Machine-learning estimates, not calculations

RbCl (100) with a ZrSe$_{2}$ (0001) overlayer | ML-predicted r2SCAN+rVV10 | separation work 0.2 J/m2
CdUO$_{4}$ (010) with a TiSi$_{2}$ (010) (Cmcm) overlayer | ML-predicted r2SCAN+rVV10 (remark: this method failed a lab check: work of separation) | separation work 2.1 J/m2
Ca$_{2}$Sn (100) with a LaZn$_{5}$ (11$\bar{2}$1) overlayer | ML-predicted r2SCAN+rVV10 (remark: this method failed a lab check: work of separation) | separation work 1.5 J/m2
ScB$_{2}$ (10$\bar{1}$1) with a ScSb (100) overlayer | ML-predicted r2SCAN+rVV10 | separation work 1.7 J/m2
MgWO$_{4}$ (010) with a Ba$_{3}$V$_{2}$O$_{8}$ (0001) overlayer | ML-predicted r2SCAN+rVV10 | separation work 0.5 J/m2
Sm (0001) with a Ti$_{3}$AlC$_{2}$ (0001) overlayer | ML-predicted r2SCAN+rVV10 | separation work 2.9 J/m2
I4mm BaSrTi2O6(100) [perovskite (110)] on Cmc21 Bi2SiO5(110) | ML-predicted r2SCAN+rVV10 | separation work 1.2 J/m2
MgAu (100) with an YSi (001) overlayer | ML-predicted r2SCAN+rVV10 | separation work 2.2 J/m2